Estimated by a model fitted to DFT

crystal; space group; system; theory; remark; result
BN; F-43m; Pt migration by the interstitial mechanism, zinc-blende, charge 0; ML-predicted DFT (r2SCAN); -; migration barrier 1.61 eV
diamond cubic Si; Fd-3m; Sb on Si's site next to interstitial Cr; ML-hybrid DFT (HSE06); -; association energy for neutral pair from neutral constituents (positive means attraction) 0.08 eV
wurtzite GaN; P63mc; O on N's site next to interstitial O; estimated hybrid DFT (HSE06); -; association energy for (O_{N}-O_{i})^{+} formed from O_{N}^{+} + O_{i}^{0} (positive means attraction) 0.4 eV
m-hafnium oxide; -; O_{i}-Y_{Hf} complex; ML-predicted hybrid DFT (HSE06); shallow levels aren't counted; transition level ε(0/-) measured from the VBM 1.21 eV
aluminum nitride; P6_3mc; interstitial Si (Si_{i}) diffusion, wurtzite, charge state +2; ML-DFT (r2SCAN); -; migration barrier 1.36 eV
m-zirconia; -; V_{O}-B_{Zr} complex; ML-estimated hybrid DFT (HSE06); shallow levels aren't counted; transition level ε(2-/3-) measured from the VBM 5.06 eV
magnesium oxide; Fm-3m; vacancy-mediated Te diffusion on the O sublattice, rock-salt, charge state +2; estimated DFT (r2SCAN); -; migration barrier 3.39 eV
wurtzite zinc oxide; -; Mo_{Zn}-Ga_{Zn} complex; ML-hybrid DFT (HSE06); -; association energy for neutral pair from neutral constituents (positive means attraction) -0.26 eV
rhombohedral perovskite lanthanum aluminate; -; K_{i}-Cu_{Al} complex; ML-predicted hybrid DFT (HSE06); -; association energy for (Cu_{Al}-K_{i})^{-} formed from Cu_{Al}^{2-} + K_{i}^{+} (positive means attraction) 0.73 eV
α-germanium; -; O_{i}-Mn_{i} complex; ML-estimated hybrid DFT (HSE06); -; association energy for (Mn_{i}-O_{i})^{2+} formed from Mn_{i}^{2+} + O_{i}^{0} (positive means attraction) 0.54 eV
4H-SiC; P63mc; Mg on Si's site next to interstitial N; surrogate hybrid DFT (HSE06); shallow levels aren't counted; transition level ε(-/2-) measured from the VBM 2.43 eV
bixbyite indium oxide; Ia-3; Mo_{In}-I_{O} complex; ML-estimated hybrid DFT (HSE06); shallow levels aren't counted; transition level ε(4+/3+) measured from the VBM 1.2 eV